Estimates for ideal, clean interfaces

Pm-3m NbO(100) on P3121 BaZnO2(01-12) / estimated r2SCAN+rVV10 (remark: this method failed a lab check: work of separation) / work per unit area to separate the interface into two free surfaces 2.2 J m-2
P3121 GaPO4(0001) on Cmcm Ca3VN3(010) / estimated r2SCAN+rVV10 / work per unit area to separate the interface into two free surfaces 2.63 J m-2
I4/mmm ZrAl3(101) on I4/mmm TaNi2(110) / estimated r2SCAN+rVV10 / work per unit area to separate the interface into two free surfaces 3.77 J m-2
hexagonal Hf2S(0001) with a pyrite-type PdAs2(110) overlayer / estimated r2SCAN+rVV10 / work per unit area to separate the interface into two free surfaces 3.61 J m-2
I4/mmm SrGa4(112) on Fm-3m HoTe(100) / estimated r2SCAN+rVV10 / work per unit area to separate the interface into two free surfaces 1.26 J m-2
cubic CoAl2O4(111) with a fcc Au(111) overlayer / estimated r2SCAN+rVV10 (remark: this method failed a lab check: work of separation) / work per unit area to separate the interface into two free surfaces 0.95 J m-2
P63/mmc BN(0001) on Pnma SrZnO2(100) / estimated r2SCAN+rVV10 / work per unit area to separate the interface into two free surfaces 0.31 J m-2
chalcopyrite CuAlTe2(001) with an orthorhombic SrZrO3(010) overlayer / estimated r2SCAN+rVV10 / work per unit area to separate the interface into two free surfaces 0.68 J m-2
Ir(001) on V2O5(001) (shcherbinaite structure) / estimated r2SCAN+rVV10 (remark: this method failed a lab check: a work of adhesion's change between two substrates) / reversible work per unit area to separate the interface into two free surfaces 1.16 J m-2
hexagonal BeO(0001)A with a L12 NbRh3(111) overlayer / estimated r2SCAN+rVV10 (remark: this method failed a lab check: work of separation) / work per unit area to separate the interface into two free surfaces 2.44 J m-2
palmierite-type Ba3P2O8(0001) with a cubic AlP(110) overlayer / estimated r2SCAN+rVV10 / work per unit area to separate the interface into two free surfaces 0.39 J m-2
AgMg(110) on BaO-ended BaSnO3(001) (cubic perovskite structure) / estimated r2SCAN+rVV10 (remark: this method failed a lab check: a work of adhesion's change between two substrates) / reversible work per unit area to separate the interface into two free surfaces 0.74 J m-2